# Output of a DFT surrogate for materials that may not exist

ML-DD-RSH-CAM predicts that Rb vacancy in Rb9VAg9Mo6O18F21 (P1) (remark: further charges may be stable) has a (0/−1) thermodynamic transition level above the valence band edge of 1.9 eV.
ML-r²SCAN+rVV10 predicts that amorphous As40Ag6Se54 (remark: a learned potential made the glass) has an elastic modulus of 19 GPa.
ML-DFT (r2SCAN) predicts that monoclinic ZrMnZn11 (#12) has a free-carrier plasma frequency of 3.0 eV.
ML-hybrid DFT (HSE06) gives triclinic Pd4Ir2H9 (#2) a predicted band gap of 0.0 eV.
ML-DFT (r2SCAN) predicts that the dilute limit of Fe doping in hexagonal Ru (#194) has a solution energy relative to the elemental solute of 0.4 eV.
ML-r²SCAN+rVV10 gives orthorhombic Ca4Sb2Te3(210) surface (#17) a surface energy σ of 0.6 J/m².
ML-DD-r²SCANH with spin-orbit coupling predicts that orthorhombic PbYCuSe3 (#63) has a predicted band gap of 1.7 eV.
ML-DFT (r2SCAN) gives cubic Ti7MnIn2Co6 (#227) a bulk modulus K of 139 GPa.